Surrogate-model predictions

ML-HSE06 hybrid DFT run on α-SnO, (C_Sn–Si_Sn) defect complex finished: complex binding energy (positive if bound) for C_Sn⁰ + Si_Sn⁰ ⇌ (C_Sn–Si_Sn)⁰ = 0.3 eV